Q: What does ML-HSE06 on a learned potential's paths give for Mo diffusion via vacancies in Ag4Mo5O17 (space group P-1, triclinic) (ion charge: 2, path: the easiest)?
A: The diffusion barrier is 1.83 eV.

Q: What does ML-r2SCAN on a learned potential's paths give for diffusion of interstitial Li in NaLiMnSe2 (space group P3m1, trigonal) (ion charge: 1, path: the easiest)?
A: The diffusion barrier is 0.37 eV.

Task: estimate the ML-HSE06 on a learned potential's paths result for Mg diffusion via vacancies in Mg2SnSiN4 (space group I-4, tetragonal) (ion charge: 2, path: the easiest).
Answer: diffusion barrier 1.60 eV

Q: What does ML-r2SCAN on a learned potential's paths give for Ca diffusion via vacancies in Ca2ZrO4 (space group Pbam, orthorhombic) (ion charge: 2, path: the easiest)?
A: The diffusion barrier is 0.80 eV.